{"compound": "Pb6ScSe5", "space_group": "C2/m, monoclinic", "method": "ML-r²SCAN+rVV10", "energy of the lowest-lying plasmon [eV]": 14.3}
{"compound": "Ba2NiSn6", "space_group": "Amm2", "method": "ML-r2SCAN", "largest site-resolved magnetic moment [Bohr magnetons]": 0.303}
{"compound": "GdIr2Ga", "space_group": "R3m, rhombohedral", "method": "ML-r2SCAN", "largest site-resolved magnetic moment [Bohr magnetons]": 7.3}
{"compound": "CaHg16Cl4O9", "space_group": "Pbcm", "method": "ML-r²SCAN and HSE06", "max. polar LO freq. [1/cm]": 569}